compound	space group	system	method	work function [eV]
GaSi28C3	I-43m	(100) surface	ML-r2SCAN	4.74